Approximate values: calculated results with some random noise added.

Approximate HSE06 + SOC predicts the ΔΦ_Bn for As substituting for Si in plane 2 (site 2, 4 Si neighbors) at the a-Mo0.33Si0.67/Si interface, sample 1 to be -0.25 eV.
Checked the approximate DFT-HSE06 binding energy E_b (Va_{Zn}[−2] + H_{i}[+1] ⇌ (Va_{Zn}–H_{i})[−1], > 0 is attractive) for the Va_{Zn}-H_{i} associate in zinc-blende ZnS and got 2.73 eV.
For Al0.25Ga0.75As on GaAs(001) with Cu incorporated interstitially at the interface (incorporated dose: 1.56x10^14 at/cm2), the interfacial interstitial energy relative to the main interface site at the approximate DFT-HSE06 level of theory is 0.0 eV.
For a system consisting of the ZnSTe (62.5% Te)–CdS heterointerface on a (001) CdS substrate, the approximate HSE06 + SOC conduction-band edge of the second layer above that of the first layer is -0.8 eV.
For the binding energy E_b (neutral pair from neutral constituents, > 0 is attractive) of In on Ga's site next to interstitial F in wurtzite GaN (P63mc) (remark: In_Ga–F_i can rearrange into a lower defect; F_i can rearrange into a lower defect), approximate DFT-HSE06 yields about 0.37 eV.
The approximate DFT-r2SCAN data give the two-dimensional migration barrier ΔE_m in the (0 0 1) plane (upper limit) for diffusion of interstitial H in ordered zinc-blende In0.5Ga0.5As (+1 charge state) as about 0.67 eV.
Method: approximate DFT-HSE06; property: binding energy E_b (La_{Al}[0] + Va_{O}[−2] ⇌ (La_{Al}–Va_{O})[−2], > 0 is attractive); structure: La on Al's site next to a vacancy of O in α-Al2O3 (R-3c); value: about 2.41 eV.
For diffusion of interstitial Pt in tetragonal SnO (neutral), approximate DFT-r2SCAN gives the upper limit of the migration energy for three-dimensional diffusion as about 2.63 eV.
System: F on O's site next to Mg on Si's site in α-quartz SiO2 (P3221); functional: approximate DFT-HSE06; binding energy E_b (F_{O}[+1] + Mg_{Si}[−1] ⇌ (F_{O}–Mg_{Si})[0], > 0 is attractive): about 3.41 eV.
The approximate DFT-HSE06 number for the trap depth E_c − E_t (−1/0) of the S_{O}-S_{O} associate in α-quartz SiO2 (remark: at or just beyond a band edge in HSE06) is 0.29 eV.
The approximate DFT-r2SCAN value of the free energy change per solute atom on segregation from the bulk to grain boundaries for H-doped Au at 500 K is -0.2 eV.
According to approximate HSE06 + SOC, the ΔΦ_Bn for B_Si in the film at the a-Ti0.33Si0.67/Si interface (sample 3, site 1, neighbors: 4 Si) equals about 0.3 eV.
Approximate dielectric-dependent hybrid + SOC puts the conduction-band edge of the second layer above that of the first layer for the β-(Al0.625Ga0.375)2O3–β-AlGaO3 heterointerface on a (−201) β-Al0.5Ga1.5O3 substrate at about -0.03 eV.
If you need the work of separation W_sep for a monoclinic Ba2ZnO3 (001)/rock-salt MgO (100) junction, approximate r²SCAN+rVV10 gives about 1.07 J m-2.
